Values estimated by a neural network for known or invented materials:

CuCoAuSe3 in P4/nbm | ML-HSE | predicted E_gap: 0.0 eV
Nb7V8SiO32 in P1, neutral Nb vacancy, Nb-rich | ML-r²SCAN | formation energy: 5.6 eV
Sc3Ta5Bi2S20 in P2/c, Sc and Ta on each other's sites, charge: 0 | ML-r²SCAN | E_f (close antisite pair): 0.4 eV
monolayer WSe2 on Ni(111) | ML-r2SCAN+rVV10 | work of adhesion W_adh for rigid separation: 1.1 J m-2
Ba16YZr7O32 in P4/mmm, neutral O vacancy (VO), O-rich | ML-r²SCAN | formation energy: 0.2 eV
amorphous Zr0.6Hf0.4O2 on 4H-SiC | ML-r2SCAN with hybrid band edges (remark: a learned potential made the glass; this method failed a lab check) | electron injection barrier: 0.5 eV
c-BN(110)/Sc2O2S(0001) | ML-r2SCAN+rVV10 with HSE06 band edges | ΔEv (BN relative to Sc2O2S): -0.6 eV
Zr3In2C2Au2 in R-3m | ML-r2SCAN+rVV10 | predicted E_gap: 0.0 eV
Tb2Ti2O5S2 in I4/mmm, Ta-for-Ti substitution (TaTi) | ML-r2SCAN with HSE06 band edges (remark: further charges may be stable; 4f levels left out) | (0/1−) defect level above the top of the valence band: 2.3 eV
Gd3Cd2Pt3Au2 in P-3m1 | ML-r²SCAN | predicted E_gap: 0.0 eV
CsCl-type MgO (110), from the bulk band edges | ML-HSE | IP: 5.4 eV
Li3BiBr6 in C2 | ML-r2SCAN+rVV10 | hole effective mass mh*: 2.1 m_0
PbTiO3/BaTiO3 heterojunction, (001) orientation, at the in-plane lattice constant of PbRaS3 | an ML model of a dielectric-dependent hybrid+SOC (remark: this method failed a lab check) | ΔEv (PbTiO3 relative to BaTiO3): 0.8 eV
CaBa2Au4Zn in R-3m | ML-r²SCAN | Drude plasma energy ħΩ_p: 3.9 eV
TaVCuW3 in R-3m | ML-GGA-PBEsol | G: 94 GPa
amorphous Zr0.51La0.28Hf0.21O1.86 | ML-r2SCAN+rVV10 (remark: a learned potential made the glass) | elastic modulus: 119 GPa
YTl2Zn3W6 in Pm-3n | ML-r²SCAN | G: 65 GPa
amorphous Ge27P5Sb27Te41 | ML-r2SCAN with HSE06's shift (remark: a learned potential made the glass; this method failed a lab check) | predicted Tauc gap: 0.4 eV
MgPdF6(11-20)/rhombohedral GeTe(11-20), coincidence cell 2 | ML-r2SCAN+rVV10 with HSE06 band edges | ΔEv (MgPdF6 relative to GeTe): -3.7 eV
MgAl2SbAsS4 in P3m1 | ML-r2SCAN+rVV10 | formation energy per atom: -1.0 eV atom⁻¹
RbSnF5 in C2/c, calculated at 300 K | ML-r²SCAN | isotopically pure lattice thermal conductivity: 0.8 W/m·K
amorphous Sc51Te49 oxynitride with 40% N | ML-r²SCAN (remark: a learned potential made the glass) | predicted band gap including tail states: 2.0 eV
β-Al0.25In0.25Ga1.5O3/β-(Al0.25Ga0.75)2O3 heterojunction, (001) orientation, at the in-plane lattice constant of β-AlGaO3 | an ML model of a dielectric-dependent hybrid+SOC (remark: this method failed a lab check) | ΔEc (β-Al0.5Ga1.5O3 relative to β-Al0.25In0.25Ga1.5O3): 0.5 eV
Ti5GaC2 in Cmmm | ML-r²SCAN | intrinsic resistivity at 300 K: 41 μΩ cm
amorphous Se71Ti29 | ML-r2SCAN with HSE06's shift (remark: a learned potential made the glass; this method failed a lab check) | predicted Tauc gap: 1.6 eV
SrSnO3 (001) in Pnma | ML-r2SCAN+rVV10 | surface energy: 1.6 J m-2
SiAsSe3 (11-20) in R-3, from the bulk band edges | ML-HSE | IP: 5.7 eV
Sc2Si2O7(111)/CoAl(110) interface | ML-r2SCAN+rVV10 with HSE06 band edges | electron injection barrier: 2.1 eV
amorphous La46Sb34Al20 oxide | ML-r²SCAN (remark: a learned potential made the glass) | formation energy per atom (ΔEf): -2.9 eV atom⁻¹
Mg5FeZn6 (111) in Cmmm | ML-r²SCAN | WF: 3.8 eV
MnCr2SnO6 in R3, calculated at 300 K | ML-r2SCAN+U | isotopically pure lattice thermal conductivity: 16 W/m·K
AlGaSb (50% Al)/Al0.4375Ga0.5625As0.0625Sb0.9375 heterojunction, (001) orientation, at the in-plane lattice constant of GaSb | ML-HSE06+SOC (remark: this method failed a lab check) | ΔEv (Al0.5Ga0.5Sb relative to Al0.4375Ga0.5625As0.0625Sb0.9375): 0.0 eV